Estimates for ideal, clean interfaces

ML-predicted r²SCAN+rVV10 run on K3As(10-10) covered by PrB6(111) (remark: this method failed a lab check: work of separation) finished: W_sep = 0.75 J/m²
ML-predicted r²SCAN+rVV10 run on Li(100) covered by NiAl(111) finished: W_sep = 2.48 J/m²
ML-predicted r²SCAN+rVV10 run on TbHg(111) covered by NdMg2(111) finished: W_sep = 2.25 J/m²
ML-predicted r²SCAN+rVV10 run on Fd-3m LuIr2(100) on P63mc GaN(10-10) (remark: this method failed a lab check: work of separation) finished: W_sep = 3.04 J/m²
ML-predicted r²SCAN+rVV10 run on Nb2C(100) covered by WB2(10-12) finished: W_sep = 4.44 J/m²
ML-predicted r²SCAN+rVV10 run on Pd3P2S8(0001) covered by cubic C(111) finished: W_sep = 1.2 J/m²
ML-predicted r²SCAN+rVV10 run on Fddd TiSi2(010) on Pm-3m YbPd(111) finished: W_sep = 3.14 J/m²
ML-predicted r²SCAN+rVV10 run on Pbcn Mo2C(010) on P4/mbm Nb3Si2(110) finished: W_sep = 4.93 J/m²
ML-predicted r²SCAN+rVV10 run on Cu2S(101) covered by NdScO3(001) finished: W_sep = 0.98 J/m²
ML-predicted r²SCAN+rVV10 run on MgCu2(100) covered by Ta(100) finished: W_sep = 3.48 J/m²
ML-predicted r²SCAN+rVV10 run on LaNbO4(22-1) covered by V(110) (remark: this method failed a lab check: work of separation) finished: W_sep = 2.33 J/m²
ML-predicted r²SCAN+rVV10 run on MoC(10-10) covered by Zr5Al3C(10-10) finished: W_sep = 4.55 J/m²
ML-predicted r²SCAN+rVV10 run on Pnma Nb2C(100) on P-3m1 Pr2O3(0001) (remark: this method failed a lab check: work of separation) finished: W_sep = 1.85 J/m²
ML-predicted r²SCAN+rVV10 run on P-6m2 MoP(10-11) on P63mc KSnAs(10-10) (remark: this method failed a lab check: work of separation) finished: W_sep = 1.32 J/m²
ML-predicted r²SCAN+rVV10 run on IrF3(0001) covered by CuAl2(110) (remark: this method failed a lab check: work of separation) finished: W_sep = 4.83 J/m²
ML-predicted r²SCAN+rVV10 run on SrTa2O6(001) covered by GdScO3(100) finished: W_sep = 1.65 J/m²
ML-predicted r²SCAN+rVV10 run on ZrRu(111) covered by ScNi2(111) finished: W_sep = 5.25 J/m²
ML-predicted r²SCAN+rVV10 run on YCuS2(100) covered by Au(100) (remark: this method failed a lab check: work of separation) finished: W_sep = 1.03 J/m²
ML-predicted r²SCAN+rVV10 run on BaAgSb(10-10) covered by Er(0001) (remark: this method failed a lab check: work of separation) finished: W_sep = 1.23 J/m²
ML-predicted r²SCAN+rVV10 run on ThO2(111) covered by K2PtCl4(100) finished: W_sep = 0.28 J/m²
ML-predicted r²SCAN+rVV10 run on TiAl(001) covered by ZrRh3(100) finished: W_sep = 6.76 J/m²
ML-predicted r²SCAN+rVV10 run on BaZrN2(001) covered by LiF(100) finished: W_sep = 0.45 J/m²
ML-predicted r²SCAN+rVV10 run on Na(111) covered by PtCoO2(0001) finished: W_sep = 3.61 J/m²
ML-predicted r²SCAN+rVV10 run on V(100) covered by ScB2(11-20) finished: W_sep = 4.49 J/m²
ML-predicted r²SCAN+rVV10 run on Ta2AlC(0001) covered by YCu5(10-10) finished: W_sep = 3.86 J/m²
ML-predicted r²SCAN+rVV10 run on K2S3(100) covered by InTaO4(110) finished: W_sep = 0.61 J/m²
ML-predicted r²SCAN+rVV10 run on TaC(100) covered by Nb3Al2C(100) finished: W_sep = 3.18 J/m²
ML-predicted r²SCAN+rVV10 run on CaZnF4(101) covered by Sc2C(0001) (remark: this method failed a lab check: work of separation) finished: W_sep = 2.95 J/m²
ML-predicted r²SCAN+rVV10 run on Tc(0001) covered by LaGa2(0001) finished: W_sep = 3.56 J/m²
ML-predicted r²SCAN+rVV10 run on Rb2Se3(010) covered by MnPt(001) (remark: this method failed a lab check: work of separation) finished: W_sep = 1.33 J/m²
ML-predicted r²SCAN+rVV10 run on Zr(0001) on Si-ended Mo5Si3(110) (W5Si3 structure) (remark: this method has passed no lab check, and failed one on pairs that react) finished: W_sep = 3.71 J/m²
ML-predicted r²SCAN+rVV10 run on P-3m1 Ac2O3(0001) on P-3m1 Mg3Sb2(0001) finished: W_sep = 1.11 J/m²